Surrogate-model predictions

Pmn2$_1$ Te$_2$SO$_7$(010) grown on I-42m Cu$_2$CdSnTe$_4$(001) by estimated r²SCAN+rVV10 → W$_{sep}$ 0.19 J/m^2